Every entry in this file is a machine-learned estimate of what the listed functional would return, not a calculated or measured result. Some random noise has been added.

For diamond cubic Si containing the Nb_i defect attached to a vacancy decorated with one Sb on adjacent substitutional sites, the capture energy (drop in energy on adding one neutral interstitial to the neutral cluster) at the ML-predicted HSE06 level of theory is 2.9 eV.
Entry for the vacancy-centred BeGa3V cluster in germanium: ML-predicted HSE06 total binding energy (fully separated minus clustered, neutral charge states throughout) = about 2.5 eV.
With the ML-predicted HSE06 functional, the complex binding energy for neutral defects (positive means attraction) for a Ru interstitial next to a Cr-on-Si substitution in zinc blende SiGe (F-43m, long-range-ordered alloy) works out to 1.9 eV.
Method: ML-predicted HSE06; property: binding energy Eb (neutral pair from neutral constituents, positive if bound); structure: the Ta-Fe pair (Ta_i–Fe_i) in zincblende Si0.5Ge0.5 (ordered mixed crystal); value: about 1.16 eV.
The ML-predicted HSE06 prediction for the binding energy (positive if they attract) (between neutral defects) of the (Pt(i)–Pd(Si)) defect complex in silicon-I is about 1.8 eV.
Density functional theory with ML-predicted HSE06 puts the binding energy (positive if they attract) (between neutral defects) for the (F_Ge–W_i) defect complex in zinc-blende SiGe (long-range-ordered alloy) at about 2.0 eV.
If you need the binding energy (positive if they attract) (between neutral defects) for the Ti–Na complex (Ti_{Ge}–Na_{i}) in germanium, ML-predicted HSE06 gives 0.2 eV.
For the interstitial trapping energy (energy before capture minus energy after, neutral charge states throughout) for a single Nb interstitial attached to a dopant-vacancy complex of composition TeV in diamond cubic silicon (Fd-3m, No. 227), the ML-predicted HSE06 value is 2.81 eV.
We consider a vacancy whose nearest neighbours include three Te and one Be in elemental silicon, for which the ML-predicted HSE06 total binding energy (neutral cluster relative to all its separate neutral parts, positive if bound) is about 10.1 eV.
What does ML-predicted HSE06 give for the binding energy (positive if they attract) (between neutral defects) of the yttrium-chlorine pair (Y_Ge–Cl_i) in diamond-cubic germanium (Fd-3m)? 2.03 eV.
